Estimates for ideal, clean interfaces

Within ML-estimated r²SCAN+rVV10, orthorhombic CuSe2(001) grown on orthorhombic RuB2(100) is found to have an interface separation energy of 2.08 J m-2.
TaN(10-10) (P-6m2) grown on hexagonal Tm(10-10) was studied in ML-estimated r²SCAN+rVV10, where its interface separation energy equals 3.42 J m-2.